Task: estimate the ML-RPBE result for the (20-21) face of TaZn2 [P6/mmm].
Answer: E_ads(H) from RPBE -0.64 eV

Q: What does ML-DFT (r2SCAN) give for the (114) face of Ti2Bi [I-42m]?
A: The energy of nitrogen adsorption with the regularized-restored SCAN (r²SCAN) functional is -3.15 eV.

Task: estimate the ML-RPBE result for the (110) face of RuCuP [Pmn21].
Answer: RPBE Ead(OH) 0.00 eV

Task: estimate the ML model of the study of adsorption in HSE06 (starting from r2SCAN's structures) result for the (100) face of Ra3MoO6 [P21/c].
Answer: adsorption energy E_ads of H at the HSE06 level -0.94 eV

Task: estimate the ML model of the study of adsorption in HSE06+D4 (starting from r2SCAN's structures) result for the (-111) surface of Gd4Al4O11 [P1].
Answer: energy of adsorption of fluorine from D4-corrected HSE06 -2.62 eV

Q: What does ML-RPBE give for the (10-10) face of Tl4(TeO3)3 [P31]?
A: The E_ads(O) from RPBE is 2.87 eV.

Task: estimate the ML-RPBE result for the (112) face of AuInSn [P42/mmc].
Answer: E_ads(H) from RPBE 0.37 eV

Task: estimate the ML model of the study of adsorption in HSE06+D4 (starting from r2SCAN+rVV10's structures) result for the (010) face of ZrB4Pd [Pc].
Answer: energy of adsorption of sulfur from D4-corrected HSE06 -2.03 eV